{"formula": "CaNiAl2(131) slab", "sg": "Cmcm", "xc": "ML-r2SCAN", "workfunction [eV]": 3.72}
{"formula": "a-SiO2/(Na,Sc)O_x/a-HfO2 (Na:Sc = 75:25 in the interlayer)", "xc": "ML-r2SCAN", "remark": "a learned potential made the glass; this method failed a lab check; the HfO2 is largely crystalline", "V_t shift [V]": -1.308}
{"formula": "Sb(0001) on MoO2(−101) (tugarinovite structure)", "xc": "ML-r2SCAN+rVV10", "remark": "this method failed a lab check", "separation work [J m⁻²]": 0.33}
{"formula": "TaCoNi2Pd5", "sg": "P-31m", "xc": "ML-HSE06", "estimated E_gap [eV]": 0.00}
{"formula": "CuGeAsS", "sg": "Pmn21", "xc": "ML-r2SCAN", "E_form [eV/atom]": -0.24}
{"formula": "amorphous SiO2/HfO2 stack with an oxide layer whose cations are 50% niobium and 50% vanadium at a combined areal density of 10.9×10¹⁴ cm⁻²", "xc": "ML-r2SCAN", "remark": "a learned potential made the glass; this method failed a lab check; the HfO2 is largely crystalline", "V_t shift [V]": -0.267}
{"formula": "Ta4NbMo3", "sg": "Pmmm", "xc": "ML-r2SCAN", "compression modulus [GPa]": 225}
{"formula": "amorphous SiO2/HfO2 with an oxide layer of 75% Po and 25% Th", "xc": "ML-r2SCAN", "remark": "a learned potential made the glass; this method failed a lab check; the HfO2 is largely crystalline", "V_t shift [V]": -0.820}
{"formula": "Zn4Ti3Ge3O16", "sg": "P1", "xc": "ML-DD-RSH-CAM with spin-orbit coupling", "estimated E_gap [eV]": 5.68}
{"formula": "Mg5Rh4Tl2(001) slab", "sg": "I4/mmm", "xc": "an ML model of the study of adsorption in HSE06+D4 (starting from r2SCAN's structures)", "F* adsorption energy ΔE_ads (hybrid DFT, HSE06+D4) [eV]": 0.08}
{"formula": "ZrTi2Ge", "sg": "I-4", "xc": "ML-r2SCAN", "E_form [eV/atom]": -0.53}
{"formula": "film of Ru3Sb on Al2O3", "xc": "ML-r2SCAN", "remark": "a learned potential made the glass", "W_sep (unrelaxed) [J m⁻²]": 0.38}